Output of a DFT surrogate for materials that may not exist (not simulated directly).

Al9Au2Ca5Ga6Hg3 (space group P4/mmm, No. 123); ML-DFT-PBEsol; electrical resistivity at 300 K 19 μΩ·cm